Q: What does ML-r²SCAN give for Ag1 Gd1 Ge1 O4 (Pnma)?
A: The formation enthalpy is -2.2 eV/atom.